ML estimates (not first-principles results):

Formula & Space group & Method & Static relative permittivity \\
\hline
SrGe(PO4)2 & C2/m & ML-r2SCAN & 9.4 \\
orthorhombic ZnLuCsTe₃ & Cmcm & ML-r2SCAN and r2SCAN+rVV10 & 11.3 \\